Surrogate-model predictions

With estimated r2SCAN+rVV10, we obtain for a Ta(110)/Y2Si2O7(010) junction (remark: this method failed a lab check: work of separation) a work of separation of 1.4 J/m².
Calculations on a RbTbS2(10-11)/AlGaN2(010) [wurtzite (10-10)] junction with estimated r2SCAN+rVV10 yield a work of separation of 0.6 J/m².
Calculations on a MgB4(101)/BeO(11-20) junction with estimated r2SCAN+rVV10 yield a work of separation of 1.4 J/m².
Calculations on P4/mbm Nb3B2(100) on R-3m PdCoO2(01-12) with estimated r2SCAN+rVV10 yield a work of separation of 3.6 J/m².
With estimated r2SCAN+rVV10, we obtain for a Pt(111)/Ni3N(11-21) junction a work of separation of 3.8 J/m².
Calculations on a t-HfO2(001)/wurtzite CuI(11-20) junction with estimated r2SCAN+rVV10 yield a work of separation of 0.4 J/m².
With estimated r2SCAN+rVV10, we obtain for a RuB2(110)/SrIn2O4(001) junction (remark: this method failed a lab check: work of separation) a work of separation of 2.4 J/m².
Calculations on Pm-3m ThTe(110) on P-3m1 Ti2O(01-11) with estimated r2SCAN+rVV10 yield a work of separation of 2.1 J/m².
Calculations on a BP(110)/Ca2Ge(100) junction with estimated r2SCAN+rVV10 yield a work of separation of 1.1 J/m².
Calculations on a ZnSb(001)/K2S3(110) junction with estimated r2SCAN+rVV10 yield a work of separation of 0.4 J/m².
With estimated r2SCAN+rVV10, we obtain for I-4 Ni3P(100) on P4/nmm CaHCl(001) (remark: this method failed a lab check: work of separation) a work of separation of 0.5 J/m².
With estimated r2SCAN+rVV10, we obtain for Al3Sc(111) on GeO2(0001) (quartz structure) (remark: this method failed a lab check: a work of adhesion's change between two substrates) a work of separation of 0.6 J/m².
Calculations on a Nb5N6(10-10)/Bi(01-12) junction with estimated r2SCAN+rVV10 yield a work of separation of 1.9 J/m².
Calculations on a Ni(111)/NdPdBi(110) junction with estimated r2SCAN+rVV10 (remark: this method failed a lab check: work of separation) yield a work of separation of 2.5 J/m².
With estimated r2SCAN+rVV10, we obtain for a LaGa2(10-12)/CuAl(11-2) junction a work of separation of 2.3 J/m².
Calculations on F-43m InSb(110) on P-43m Cu3TaSe4(110) with estimated r2SCAN+rVV10 yield a work of separation of 0.5 J/m².
With estimated r2SCAN+rVV10, we obtain for Im-3m Ra(110) on I-42d CuAlS2(110) (remark: this method failed a lab check: work of separation) a work of separation of 1 J/m².
With estimated r2SCAN+rVV10, we obtain for La(111) on Al-ended Ta2AlC(0001) (211 MAX structure) (remark: this method has passed no lab check, and failed one on pairs that react) a work of separation of 2.5 J/m².
Calculations on Fd-3m YIr2(100) on P6/mmm YCo5(10-10) with estimated r2SCAN+rVV10 yield a work of separation of 4 J/m².
With estimated r2SCAN+rVV10, we obtain for a PdAs2(100)/YRh2(100) junction a work of separation of 2.7 J/m².
Calculations on a TiAl(110)/NbIr(101) junction with estimated r2SCAN+rVV10 yield a work of separation of 3.9 J/m².
With estimated r2SCAN+rVV10, we obtain for an AuSn4(001)/VP(10-10) junction a work of separation of 1.3 J/m².
With estimated r2SCAN+rVV10, we obtain for a CoGa(110)/AlInN2(100) [wurtzite (11-20)] junction (remark: this method failed a lab check: work of separation) a work of separation of 1.7 J/m².
Calculations on a CuAl(11-2)/AuZn(110) junction with estimated r2SCAN+rVV10 yield a work of separation of 2.4 J/m².
Calculations on a GdAlO3(100)/ZnSiN2(010) junction with estimated r2SCAN+rVV10 yield a work of separation of 2 J/m².
Calculations on Fd-3m Si(100) on Fd-3m C(100) with estimated r2SCAN+rVV10 yield a work of separation of 4.5 J/m².
With estimated r2SCAN+rVV10, we obtain for a ThP(100)/Mg2SiO4(101) junction (remark: this method failed a lab check: work of separation) a work of separation of 1.3 J/m².
With estimated r2SCAN+rVV10, we obtain for a NiSi2(111)/Ir(100) junction a work of separation of 4.7 J/m².
With estimated r2SCAN+rVV10, we obtain for a ZrRu(100)/TmIn3(111) junction a work of separation of 3.4 J/m².
Calculations on Pm-3m ThTe(110) on R-3m Y2C(10-14) with estimated r2SCAN+rVV10 yield a work of separation of 1.6 J/m².
Calculations on a Hf2Ge(112)/La2GeI2(0001) junction with estimated r2SCAN+rVV10 (remark: this method failed a lab check: work of separation) yield a work of separation of 0.6 J/m².
Calculations on Pm-3m YZn(100) on Fm-3m SrCl2(111) with estimated r2SCAN+rVV10 (remark: this method failed a lab check: work of separation) yield a work of separation of 0.5 J/m².